Formula & Symmetry & Functional & Shear modulus [GPa] \\
\hline
intermetallic Yb3LaIn3Ni2 & P-62m & ML-r²SCAN & 26.1 \\